Within ML-hybrid DFT (HSE06), Ge7 In4 Mn8 O21 (C2/m) is found to have an energy change from FM to the most stable non-FM ordering of -64 meV per magnetic atom.